Machine-learning estimates, not calculations

{"compound": "theta-Al₂O₃", "system": "N_O-Cd_Al", "method": "estimated HSE06", "remark": "shallow levels aren't counted", "(+4/+3) CTL above the VBM [eV]": 0.03}
{"compound": "alpha-quartz SiO₂", "space_group": "#154", "system": "Sr_Si-Hf_Si", "method": "ML-estimated HSE06", "remark": "shallow levels aren't counted", "(+1/0) CTL above the VBM [eV]": 0.97}
{"compound": "wurtzite AlN", "system": "Nᵢ-As_N", "method": "estimated HSE06", "remark": "shallow levels aren't counted", "(−1/−3) CTL above the VBM [eV]": 4.95}
{"compound": "monoclinic HfO₂", "system": "Niᵢ-Nᵢ", "method": "ML-estimated HSE06", "remark": "shallow levels aren't counted", "(+4/+3) CTL above the VBM [eV]": 1.32}
{"compound": "4H-SiC", "space_group": "P63mc", "system": "B on C's site next to Se on Si's site", "method": "ML-HSE06", "remark": "shallow levels aren't counted", "(+1/0) CTL above the VBM [eV]": 2.58}
{"compound": "h-BN", "space_group": "P63/mmc", "system": "N on B's site next to interstitial Ni", "method": "ML-HSE06", "remark": "shallow levels aren't counted", "(+1/0) CTL above the VBM [eV]": 2.06}
{"compound": "C", "space_group": "#227", "system": "Nᵢ-Hᵢ", "method": "estimated HSE06", "remark": "shallow levels aren't counted", "(0/−1) CTL above the VBM [eV]": 4.67}
{"compound": "monoclinic ZrO2", "space_group": "P21/c", "system": "C on O's site next to Li on Zr's site", "method": "ML-predicted HSE06", "remark": "shallow levels aren't counted", "(−3/−5) CTL above the VBM [eV]": 4.04}
{"compound": "ZnGaInO₄", "space_group": "#10", "system": "N_O-Al_In, ordered mixed crystal", "method": "ML-predicted HSE06", "remark": "shallow levels aren't counted", "(+5/+4) CTL above the VBM [eV]": 0.31}